Neither calculated nor measured, every value below is a machine-learned model's estimate of what the named method would find. Some random noise has been added.

For a single W interstitial placed at the NbH2-on-Si(110) interface (remark: an idealized interface), the ML-predicted r2SCAN interfacial dopant segregation energy is -2.21 eV.
The ML-predicted r2SCAN prediction for the interface segregation energy of an interface between CoSi (FeSi type) and Ge(111) containing the Al-on-Ge substitution (remark: an idealized interface) is -0.94 eV.
The predicted complex binding energy (sum of the two neutral formation energies minus that of the neutral pair) for a complex of Pd on the Ge sublattice and the Au_i defect at nearest-neighbour separation in Ge, using ML-predicted HSE06, is 1.35 eV.
Property: best-site segregation energy (interface minus semiconductor interior); system: N on the Si sublattice at the interface of Sn on Si(001) (remark: an idealized interface); ML-predicted r2SCAN value: -2.28 eV.
Using ML-predicted r2SCAN, we find that the work of separation (relaxed separated slabs minus the joined interface, per unit area, with the impurity on its preferred side) for the TiN(001)/Al-ended 211 MAX-type V2AlC(0001) boundary decorated with 7.0e14 atoms/cm² of B (remark: not checked against measurements) is 1.7 J/m².
